Os(0001) bonded to NaF(001) (rock salt type) by ML-r²SCAN+rVV10 with HSE06 band edges => electron barrier 4.8 eV
Si(110) covered by LaZn5 by ML-r²SCAN with HSE06 band edges (remark: this method failed a lab check) => electron barrier 0.5 eV
TiAl(101) bonded to Mo2C(110) (ζ-Fe2N type) by ML-r²SCAN+rVV10 (remark: this method failed a lab check) => work of separation 4.2 J/m²
Fm-3m Pt(110) on Pnma LaRhO3(001), fit 3 by ML-r²SCAN+rVV10 (remark: this method failed a lab check) => work of separation 2.5 J/m²
interface between largely disordered ZrRu and a-HfO2, with 2 interfacial O atoms per nm² by ML-r²SCAN (remark: a learned potential made the glass) => unrelaxed work of separation 3.9 J/m²
amorphous Sn75Zr15In10 oxide by ML-r²SCAN with HSE06's shift (remark: a learned potential made the glass; this method failed a lab check) => estimated Tauc gap 2.7 eV
orthorhombic AgAu8Cd15Mn2Sc [Pmc2_1, no. 26] by ML-r²SCAN => resistivity at 300 K 26 μΩ cm
trigonal B3Ga7(01-11) slab [P-3m1, no. 164] by ML-r²SCAN => surface energy 0.6 J/m2
orthorhombic Al2GeO5 [Cmcm, no. 63] by ML-r²SCAN+rVV10 => shear modulus 113 GPa
orthorhombic Ba4Ga3Si [Pmm2, no. 25] by ML-r²SCAN => shear modulus 15 GPa
amorphous Si0.06As0.22Te0.19Se0.16S0.37 by ML-r²SCAN+D3 (remark: a learned potential made the glass) => estimated gap without tail states 1.6 eV
monoclinic Gd4La2O9 [C2/m, no. 12] by ML-G0W0 with spin-orbit coupling => estimated band gap 5.5 eV
ScMn4Al8 [I4/mmm], (101) surface by ML-r²SCAN => work function 4.2 eV
tetragonal B2Ta3(001) slab [P4/mbm, no. 127] by ML-GGA-PBEsol => surface energy 3.8 J/m2
orthorhombic Cd2PdS3(101) slab [Immm, no. 71] by ML-r²SCAN+rVV10 => surface energy 0.7 J/m2
CdSe(000-1) covered by V4As3 by ML-r²SCAN => interface energy 0.7 J/m²
monoclinic MgO7S2 [P2_1/c, no. 14] by ML-r²SCAN => electron effective mass 0.6 m_e
RbGdMo2O8 [Pbcn], Mo on Gd's site by ML-r²SCAN with HSE06 band edges (remark: further charges may be stable) => transition level above valence band (+1/0) 3.1 eV
monoclinic O20Sb7V [Pm, no. 6] by ML-HSE => estimated band gap 2.6 eV
rhombohedral BaIrMnNb [R3m, no. 160] by ML-r²SCAN => bulk modulus 61 GPa
amorphous Lu87K8Si5 oxynitride with 72% N by ML-r²SCAN+rVV10 (remark: a learned potential made the glass) => formation energy -2.1 eV/atom
amorphous La0.9Sr0.1O1.45 by ML-r²SCAN (remark: a learned potential made the glass) => static dielectric constant 25
amorphous Sb78Mg17Ta5 oxynitride with 14% N by ML-HSE (remark: a learned potential made the glass) => estimated gap with tail states 3.1 eV
tetragonal WO3(001) with a monoclinic TaSe3(10-1) overlayer by ML-r²SCAN+rVV10 with HSE06 band edges (remark: this method failed a lab check) => electron barrier -0.3 eV